Calculated results with some random noise added

approximate HSE06 hybrid DFT gives a hydrogen interstitial defect complexed with carbon substituting for nitrogen in h-BN (remark: C_N–H_i(-2) is lower with its parts further apart) a (2-/0) charge transition level below the CBM of 0.59 eV.